Be14Co24Cu35Ir [No. 13] / ML-r2SCAN meta-GGA / plasma frequency: 3.6 eV
Pr4SbW4 [C2] / ML-r2SCAN+rVV10, from the Fermi surface / mean plasma frequency: 2.0 eV
CrPd5 [No. 189] / ML-r2SCAN meta-GGA / plasma frequency: 3.7 eV
CoPt5P [No. 115] / ML-r2SCAN meta-GGA / plasma frequency: 3.8 eV
BaCu3SbO5 [No. 123] / ML-r2SCAN meta-GGA / plasma frequency: 1.0 eV
TiGa2Al3 [No. 12] / ML-r2SCAN meta-GGA / plasma frequency: 4.0 eV
Zr2VSb3 [No. 166] / ML-r2SCAN meta-GGA / plasma frequency: 2.3 eV
SrIn [No. 221] / ML-r2SCAN meta-GGA / plasma frequency: 5.7 eV
Y6Ge2Se3S [No. 12] / ML-r2SCAN+rVV10 / plasma frequency: 3.9 eV
Ba2Ca3InZn5 [No. 187] / ML-r2SCAN meta-GGA / plasma frequency: 2.9 eV
La3Mg6Al2In4CuAu2 [No. 65] / ML-r2SCAN, from the Fermi surface / mean plasma frequency: 3.7 eV
Y3Sc2Co5Sn10 [P-3] / ML-r2SCAN meta-GGA / plasma frequency: 2.2 eV